Estimated by a model fitted to DFT

[ML-r²SCAN+rVV10] C2/m Ti₈Se₃ (001) on Fm3̄m Pt (110): work per unit area to separate the interface into two free surfaces = 4.91 J/m²
[ML-r²SCAN+rVV10] I4/m Zr₅Te₄ (100) on P6/mmm YSi₂ (112̄0): work per unit area to separate the interface into two free surfaces = 0.64 J/m²
[ML-r²SCAN+rVV10] I-43m Li3NbO4(100) on Pbca PdSe2(001): work per unit area to separate the interface into two free surfaces = 0.43 J/m²
[ML-r²SCAN+rVV10] Cmcm ScGe2(001) on Fm-3m Pt(100): work per unit area to separate the interface into two free surfaces = 4.41 J/m²
[ML-r²SCAN+rVV10] Cmcm ZrSi (001) on C2/m TaSb₂ (101̄): work per unit area to separate the interface into two free surfaces = 1.6 J/m²
[ML-r²SCAN+rVV10] R3̄m Sb (0001) on P4₂/nmc ZrO₂ (100) (remark: this method failed a lab check: work of separation): work per unit area to separate the interface into two free surfaces = 0.5 J/m²
[ML-r²SCAN+rVV10] P6̄m2 ZrTe (112̄0) on Pnma SrCaSi (001) (remark: this method failed a lab check: work of separation): work per unit area to separate the interface into two free surfaces = 0.95 J/m²
[ML-r²SCAN+rVV10] Pm-3m NdCd(100) on Fm-3m LaMg3(100): work per unit area to separate the interface into two free surfaces = 2.33 J/m²